Estimates, from a fitted model

# ML-estimated E_g [eV]; ML-estimated average volume per atom [Å³]; ML-estimated enthalpy of formation [eV/atom]
MnSiAs0.06N1.94, 3.46, 11.12, -1.01
MgTi2(PSe5)2, 1.01, 24.5, -0.73
Rb2Hg0.95Ag0.05O2, 2.64, 24.2, -1.15
CsNd2CuS4, 1.92, 25.8, -1.88
RbSb(SO4)2, 4.62, 15.10, -1.67
Ba2SrSeO6, 3.80, 15.01, -2.48
LiYbS2O8, 3.82, 12.19, -2.29
ZrS5, 1.50, 22.5, -0.95